| Crystal | Symmetry | Theory | Electron band mass [m_e] |
|---|---|---|---|
| C<sub>11</sub>H<sub>9</sub>F<sub>3</sub>N<sub>4</sub>O<sub>2</sub> | P-1, no. 2 | ML-r²SCAN+rVV10 | 7.4 |
| La<sub>3</sub>InSe<sub>6</sub> | P2<sub>1</sub>2<sub>1</sub>2, no. 18 | ML-r2SCAN | 0.50 |
| SrSnAs<sub>2</sub> | C2/c, no. 15 | ML-r2SCAN | 0.249 |
| KSrMnTaO<sub>6</sub> | F-43m, no. 216 | ML-r2SCAN | 0.46 |
| Rb2TaPAu2Cl18 | P-1 | ML-r²SCAN+rVV10 | 4.5 |
| Ga<sub>2</sub>SiCl<sub>6</sub> | Fm-3m, no. 225 | ML-r2SCAN | 0.56 |
| CaNiF<sub>5</sub> | Immm, no. 71 | ML-r²SCAN+U | 3.8 |
| BaCaCl<sub>4</sub>F<sub>16</sub> | I-4, no. 82 | ML-r²SCAN+rVV10 | 5.8 |
| K3In9SnI14 | R3m | ML-r²SCAN+rVV10 | 0.53 |
| CsBaB<sub>3</sub>O<sub>6</sub> | P321, no. 150 | ML-r2SCAN | 0.58 |
| Na<sub>2</sub>CaVO(PO<sub>4</sub>)<sub>2</sub> | Pnma, no. 62 | ML-r²SCAN+U | 14.3 |
| Cs<sub>2</sub>Rb<sub>4</sub>Ni<sub>9</sub>F<sub>24</sub> | C2/m, no. 12 | ML-r²SCAN+U | 14.6 |
| DyCuOSe | P4/nmm, no. 129 | ML-r2SCAN | 0.274 |
| Ca<sub>2</sub>SrO<sub>3</sub> | P-3m1, no. 164 | ML-r2SCAN | 0.59 |
| Tl<sub>2</sub>Cu<sub>2</sub>NpS<sub>4</sub> | P-1, no. 2 | ML-r²SCAN+rVV10 | 4.6 |
| SbB<sub>2</sub>CO<sub>6</sub> | P2<sub>1</sub>/c, no. 14 | ML-r²SCAN+rVV10 | 5.8 |
| Ca<sub>2</sub>W<sub>2</sub>O<sub>7</sub> | I4<sub>1</sub>/a, no. 88 | ML-r²SCAN+U | 1.77 |
| RbSrFCl<sub>2</sub> | C2/m, no. 12 | ML-r²SCAN+rVV10 | 0.48 |
| CsAg3Br4 | P1 | ML-r²SCAN+rVV10 | 0.37 |
| CsYZnSe<sub>3</sub> | Cmcm, no. 63 | ML-r²SCAN+rVV10 | 0.62 |
| RbO<sub>2</sub>H<sub>2</sub>F | P-42<sub>1</sub>m, no. 113 | ML-r2SCAN | 0.85 |
| Cs<sub>4</sub>TlZr<sub>7</sub>Ti<sub>4</sub>Nb<sub>7</sub>O<sub>42</sub> | P1, no. 1 | ML-r2SCAN | 10.1 |
| Bi10PdO9Br10 | P-4 | ML-r²SCAN+rVV10 | 1.68 |
| SrLiYZn<sub>3</sub>As<sub>4</sub> | P3m1, no. 156 | ML-r2SCAN | 0.39 |